| compound | space group | system | method | remark | transition level ε(+/0) measured from the VBM [eV] |
|---|---|---|---|---|---|
| CaB4S7 | Pmn21 | F on S's site | ML-r2SCAN with HSE06 band edges | further charges may be stable | 2.81 |
| NaErSe$_{2}$ | R-3m | $\mathrm{V_{Se}}$ defect | ML-r2SCAN+rVV10 with HSE06 band edges | further charges may be stable; 4f levels left out | 2.31 |
| GeO$_{2}$ | Pnma | $\mathrm{Sb_{Ge}}$ defect | ML-r2SCAN with HSE06 band edges | further charges may be stable | 4.00 |
| MgSi$_{2}$O$_{5}$ | Cmcm | $\mathrm{V_{Si}}$ defect | ML-HSE06 | further charges may be stable | 1.39 |
| CdZrO$_{3}$ | Pnma | $\mathrm{V_{O}}$ defect | ML-DD-RSH-CAM | further charges may be stable | 4.24 |
| LaOF | P4/nmm | $\mathrm{Pt_{La}}$ defect | ML-HSE06 | further charges may be stable | 1.94 |
| KSmP$_{2}$S$_{6}$ | P2$_{1}$ | $\mathrm{H_{i}}$ defect | ML-DD-RSH-CAM | further charges may be stable; 4f levels left out | 2.46 |
| chalcopyrite Ga$_{0.5}$Al$_{0.5}$N | - | $\mathrm{C_{N}}$ defect | ML-HSE06 | further charges may be stable | 0.53 |
| Ca$_{5}$ZnO$_{6}$ | C2/m | $\mathrm{Al_{Zn}}$ defect | ML-HSE06 | further charges may be stable | 4.58 |
| ordered MgTe$_{0.5}$Se$_{0.5}$ | P3m1 | $\mathrm{Cr_{Mg}}$ defect | ML-r2SCAN+rVV10 with HSE06 band edges | further charges may be stable | 0.62 |
| Si2OP2 | Cmc21 | interstitial P | ML-DD-RSH-CAM | further charges may be stable | 1.67 |
| Sr$_{3}$InRhO$_{6}$ | R-3c | $\mathrm{La_{Sr}}$ defect | ML-r2SCAN with HSE06 band edges | further charges may be stable | 2.76 |
| As2S3 | P-1 | Sn on As's site | ML-DD-RSH-CAM | further charges may be stable | 0.57 |
| V$_{2}$O$_{5}$ | C2/m | $\mathrm{H_{i}}$ defect | ML-HSE06 | further charges may be stable | 2.44 |
| Sr3Al2As4 | C2/c | Dy on Sr's site | ML-r2SCAN+rVV10 with HSE06 band edges | further charges may be stable; 4f levels left out | 1.61 |
| PbPr2Se4 | I-42d | Se on Pb's site | ML-HSE06 | further charges may be stable; 4f levels left out | 0.53 |
| Li$_{8}$TaNb$_{7}$O$_{24}$ | R3 | $\mathrm{H_{i}}$ defect | ML-HSE06 | further charges may be stable | 4.37 |
| Ag$_{2}$Ga$_{2}$Te$_{3}$O | C2 | $\mathrm{Ga_{Ag}}$ defect | ML-r2SCAN+rVV10 with HSE06 band edges | further charges may be stable | 0.74 |
| La3BiTeS4O20 | Pc | Pb on Bi's site | ML-r2SCAN with HSE06 band edges | further charges may be stable | 1.30 |
| BaAgSeF | P4/nmm | $\mathrm{I_{Se}}$ defect | ML-r2SCAN with HSE06 band edges | further charges may be stable | 2.12 |
| Na$_{2}$CdO$_{4}$ | I4$_{1}$/a | $\mathrm{V_{Na}}$ defect | ML-r2SCAN with HSE06 band edges | further charges may be stable | 0.68 |
| Zn$_{2}$GeO$_{4}$ | I4/mmm | $\mathrm{O_{i}}$ defect | ML-HSE06 | further charges may be stable | 0.84 |
| ordered Ga$_{0.2}$Al$_{0.8}$As | Cm | $\mathrm{As_{Ga}}$ defect | ML-r2SCAN with HSE06 band edges | further charges may be stable | 1.01 |
| BaV$_{2}$O$_{6}$ | C2/m | $\mathrm{v_{O}}$ defect | ML-HSE06 | further charges may be stable | 3.70 |